| formula | symmetry | case | method | remark | result |
|---|---|---|---|---|---|
| orthorhombic K$_{2}$CuAuS$_{4}$ | Amm2, no. 38 | - | ML-r²SCAN+rVV10 | - | isotope-pure κ$_{ph}$ at T = 300 K, averaged over directions (BTE, r2SCAN) 1.02 W/(m·K) |
| melt-quenched amorphous FeGaB (atomic ratio Fe:Ga:B = 76:11:13) | - | - | ML-DFT-r2SCAN | a learned potential made the glass; the modulus is about 15% above a fully relaxed glass's | modulus of elasticity 146 GPa |
| orthorhombic Mn$_{2}$Al$_{2}$Pd$_{9}$Au | Fmm2, no. 42 | - | ML-BEEF-vdW | - | predicted energy band gap 0.00 eV |
| orthorhombic RbZnInSe$_{3}$ (110) surface | C222$_{1}$, no. 20 | - | ML-r²SCAN+rVV10 | - | VBM depth below vacuum 5.08 eV |
| tetragonal RaAl$_{2}$Te$_{4}$ | I422, no. 97 | - | ML-r²SCAN+rVV10 | - | electron band mass 0.33 m0 |
| amorphous SiO$_{2}$/HfO$_{2}$ stack with an oxide layer whose cations are 50% germanium and 50% rubidium | - | - | ML-DFT-r2SCAN | a learned potential made the glass; this method failed a lab check; the HfO2 is largely crystalline | Vth change -1.088 V |
| BiRe on amorphous ZrO2 | - | - | ML-DFT-r2SCAN | a learned potential made the glass; this method failed a lab check | effective work function (EWF) 4.29 eV |
| half-Heusler HfPtSn (110) surface | - | from the bulk band edges | ML-DFT-r2SCAN | - | VBM depth below vacuum 4.67 eV |
| Sc$_{0.8}$Tm$_{0.2}$O$_{1.09}$N$_{0.27}$–1L-MoTe$_{2}$ interface | - | - | ML-r²SCAN with hybrid band edges | a learned potential made the glass; this method failed a lab check; 4f levels left out | conduction band offset (barrier for electrons) 2.25 eV |
| glassy ZnWS (atomic ratio Zn:W:S = 8:5:87) | - | - | ML-r²SCAN+rVV10 | a learned potential made the glass | energy of formation ΔE$_{f}$ -0.08 eV atom⁻¹ |
| PtAl(110) contact on Bi$_{4}$Te$_{3}$(01$\bar{1}$5) | - | - | ML-r²SCAN+rVV10 with HSE06 band edges | this method failed a lab check | n-type Schottky barrier 0.10 eV |
| rhombohedral ordered In$_{0.2}$Al$_{0.8}$Sb$_{0.8}$As$_{0.2}$ | R3m, no. 160 | - | ML-DFT-HSE06 | - | electronic dielectric constant 10.0 |
| triclinic AlTe$_{2}$ | P1, no. 1 | point defect Sb$_\text{Te}$, growth conditions most conducive to defect formation | ML-r²SCAN+rVV10 with HSE06 band edges | further charges may be stable | E$_{form}$ (E$_{F}$ at midgap) 0.78 eV |
| H in the Al matrix (T = 650 K) | - | - | ML-DFT-r2SCAN | - | ΔG$_{seg}$ (bulk → GB) -0.19 eV |
| Ta$_{6}$Fe$_{7}$ mu phase | - | point defect V$_\text{Fe}^{0}$, under iron-rich conditions | ML-DFT-r2SCAN | - | E$_{f}$ 2.68 eV |
| 1L-PtTe$_{2}$/TaC(100) | - | - | ML-r²SCAN+rVV10 with HSE06 band edges | this method failed a lab check | n-type Schottky barrier 0.53 eV |